{"compound": "Li8O6Zr", "space_group": "R-3", "method": "ML-r2SCAN meta-GGA", "formation energy per atom [eV per atom]": -2.37}
{"compound": "O4Pb2Pt", "space_group": "Pbam", "method": "ML-GGA-PBEsol", "formation energy per atom [eV per atom]": -0.92}
{"compound": "Sr2EuNbO6", "space_group": "R3m", "method": "ML-r2SCAN meta-GGA", "formation energy per atom [eV per atom]": -3.19}
{"compound": "CuO5Si2", "space_group": "Pmma", "method": "ML-r2SCAN+U", "formation energy per atom [eV per atom]": -2.48}
{"compound": "Cu9IrPd2", "space_group": "P4/mmm", "method": "ML-r2SCAN meta-GGA", "formation energy per atom [eV per atom]": -0.03}
{"compound": "ordered Mg0.5Hg0.5GeAs0.5P1.5", "space_group": "C2/m", "method": "ML-r2SCAN+rVV10", "formation energy per atom [eV per atom]": -0.14}
{"compound": "CoPd5Pt2", "space_group": "I4/mmm", "method": "ML-r2SCAN meta-GGA", "formation energy per atom [eV per atom]": -0.01}
{"compound": "Ba15Ta2Zn4GaGe8", "space_group": "F-43m", "method": "ML-r2SCAN meta-GGA", "formation energy per atom [eV per atom]": -0.43}
{"compound": "BrMg4SbSe2", "space_group": "I-42m", "method": "ML-r2SCAN+rVV10", "formation energy per atom [eV per atom]": -1.07}
{"compound": "Eu2Fe6NiO19", "space_group": "Cmce", "method": "ML-r2SCAN meta-GGA", "formation energy per atom [eV per atom]": -1.55}
{"compound": "As8B3GaSb4", "space_group": "I-42d", "method": "ML-r2SCAN meta-GGA", "formation energy per atom [eV per atom]": 0.02}
{"compound": "Cd7GaP16", "space_group": "P1", "method": "ML-r2SCAN+rVV10", "formation energy per atom [eV per atom]": -0.14}